Estimates, from a fitted model

For each compound: ML-estimated thermal conductivity [W/(cm K)]; ML-estimated melting point [K]; ML-estimated heat of formation [eV/atom]; ML-estimated bulk modulus [GPa]
Fe₃Ni₂Pt₃O₈, 0.17 1608 -1.12 202
Sb₀.₉₆As₀.₀₄ (R3̄m, rhombohedral), 0.14 799 -0.04 40.4
HfMoAs, 0.080 2343 -0.75 186
CaGa₂As₂, 0.049 1398 -0.74 63
Na2YLuF8, 0.034 1182 -4.00 76
Ba2ZnTeO6, 0.031 1838 -2.36 134
Zn₃Cu₃PbO₇, 0.027 1422 -1.22 97
Ta0.985S1.6O0.4, 0.059 1576 -1.46 61